Estimated by a model fitted to DFT

orthorhombic Pd3B(001)/trigonal HfS2(0001) | estimated r2SCAN+rVV10 (remark: this method failed a lab check: work of separation) | work of separation 0.85 J/m²
cubic YbHg(100)/orthorhombic Ti6Ge5(010) | estimated r2SCAN+rVV10 | work of separation 2.32 J/m²
bcc W(110)/tetragonal HfO2(101) | estimated r2SCAN+rVV10 (remark: this method failed a lab check: work of separation) | work of separation 1.82 J/m²
hexagonal Ru(10-11)/cubic La(110) | estimated r2SCAN+rVV10 | work of separation 3.72 J/m²
Pnma ZrGe(110) on Ibam SiS2(010) | estimated r2SCAN+rVV10 (remark: this method failed a lab check: work of separation) | work of separation 0.5 J/m²
I4/mmm TiH2(112) on Fm-3m PbTe(100) | estimated r2SCAN+rVV10 (remark: this method failed a lab check: work of separation) | work of separation 1.02 J/m²
Al(001) bonded to ZrSi(210) | estimated r2SCAN+rVV10 (remark: this method has passed no lab check, and failed one on pairs that react) | work of separation 2.32 J/m²
tetragonal Nb3B2(100)/zinc-blende AlSb(110) | estimated r2SCAN+rVV10 (remark: this method failed a lab check: work of separation) | work of separation 2.88 J/m²
fcc Al(110)/tetragonal CuAl2(211) | estimated r2SCAN+rVV10 | work of separation 2.01 J/m²
cubic SrTiO3(110)/hexagonal TlInS2(10-12) | estimated r2SCAN+rVV10 | work of separation 0.88 J/m²
monoclinic Pt6Si5(001)/cubic LaSb(100) | estimated r2SCAN+rVV10 | work of separation 1.95 J/m²
cubic ScSe(100)/cubic TaN(100) | estimated r2SCAN+rVV10 | work of separation 1.31 J/m²
cubic MgS(100)/hexagonal K3Bi(0001) | estimated r2SCAN+rVV10 | work of separation 0.31 J/m²
kesterite Cu2ZnGeTe4(001)/cubic ScNiSb(100) | estimated r2SCAN+rVV10 | work of separation 1.86 J/m²
TiN(001) bonded to SrMoO3(110) | estimated r2SCAN+rVV10 (remark: this method has passed no lab check, and failed one on pairs that react) | work of separation 1.3 J/m²
D0a TaNi3(010)/α2-Ti3Al(10-10) | estimated r2SCAN+rVV10 | work of separation 5.48 J/m²
Cu(001) on C(001) (diamond structure) | estimated r2SCAN+rVV10 (remark: this method failed its lab check) | work of separation 2.62 J/m²
P6/mmm SrPd5(10-10) on I41/amd Mo2N(100) | estimated r2SCAN+rVV10 | work of separation 3.37 J/m²
cubic YB12(110)/rhombohedral LaAlO3(11-20) | estimated r2SCAN+rVV10 (remark: this method failed a lab check: work of separation) | work of separation 2.42 J/m²
AlB2-type YSi2(10-11)/cubic ScPt3(110) | estimated r2SCAN+rVV10 | work of separation 4.1 J/m²
Na(110) bonded to RuB2(110) | estimated r2SCAN+rVV10 (remark: this method has passed no lab check, and failed one on pairs that react) | work of separation 1.79 J/m²
Fm-3m NbN(100) on Pm-3m SrZrO3(100) | estimated r2SCAN+rVV10 (remark: this method failed a lab check: work of separation) | work of separation 1.33 J/m²
6H SiC(0001)B on P-3m1 MgO2H2(0001) | estimated r2SCAN+rVV10 | work of separation 1.07 J/m²
orthorhombic BaAg2(011)/monoclinic NbSb2(10-1) | estimated r2SCAN+rVV10 | work of separation 1.25 J/m²